Machine-learning estimates, not calculations

Compound; Theory; Remark; Interfacial work of separation [J m⁻²]
orthorhombic CdP2(100)/tetragonal BaSe3(001) junction; ML-predicted r2SCAN+rVV10; -; 0.9
face-centered cubic Pt(110)/GdFeO3-type SrRuO3(100) junction; ML-predicted r2SCAN+rVV10; -; 2.8
Cmcm YSi(001) on Fm-3m La(100); ML-predicted r2SCAN+rVV10; -; 1.9
P63/m Nb3Se4(11-20) on P4/nmm Ba2OTe(001); ML-predicted r2SCAN+rVV10; this method failed a lab check: work of separation; 0.4
Pmn21 Cu2CdSiS4(010) on Fm-3m Xe(111); ML-predicted r2SCAN+rVV10; -; 0.2
hexagonal Zr(10-11)/cubic ScAl3(110) junction; ML-predicted r2SCAN+rVV10; -; 3.4
matlockite-structured LaOCl(001)/CoAl(110) interface; ML-predicted r2SCAN+rVV10; this method failed a lab check: a work of adhesion's change between two substrates; 0.4
P63mc CdS(11-20) on Pn-3m Ag2O(110); ML-predicted r2SCAN+rVV10; -; 1
cubic Mg2Sn(111)/monoclinic CaGa4O7(100) junction; ML-predicted r2SCAN+rVV10; -; 1.6
Pm-3m LaPd3(111) on P-3m1 TiSe2(0001); ML-predicted r2SCAN+rVV10; -; 1.6
hexagonal Re(0001)/cubic PrB6(111) junction; ML-predicted r2SCAN+rVV10; -; 3.4
tetragonal TaP(001)/tetragonal AuI(001) junction; ML-predicted r2SCAN+rVV10; this method failed a lab check: work of separation; 1.9